crystal, space group, case, functional, defect formation energy E_form of a closely spaced antisite pair [eV]
MgMnC2O6, R-3, "Mg_Mn + Mn_Mg antisite pair, charge: 0", ML-r2SCAN+U, 0.12
NpKO3, Pm-3m, "K_Np + Np_K antisite pair, charge: 0", ML-r2SCAN+U, 4.18
La3AgFe4O12, Pm, "La and Ag on each other's sites, charge: 0", ML-r2SCAN+U, 0.60
C35H4, P-1, "C and H on each other's sites, charge: 0", ML-r2SCAN, 0.72
Ga2AlAs3, I-4m2, "Al and Ga on each other's sites, charge: 0", ML-r2SCAN+rVV10, 0.00
SrCr2VO6, Cmc21, "V and Cr on each other's sites, charge: 0", ML-r2SCAN, 0.55
Au3Pt5, Cmmm, "Au_Pt + Pt_Au antisite pair, charge: 0", ML-r2SCAN, 0.00
Hf2P, I4/mcm, "Hf and P on each other's sites, charge: 0", ML-r2SCAN, 5.58